Values estimated by a neural network for materials that may not exist (not first-principles results):

When Cu3Cr4S8 (space group No. 8) is calculated with ML-HSE, the estimated energy band gap is 0.00 eV.
We ran ML-G0W0 with spin-orbit coupling on CsK7Mg2Hg10Te4Se8 (space group No. 160) and found that its estimated energy band gap is 1.25 eV.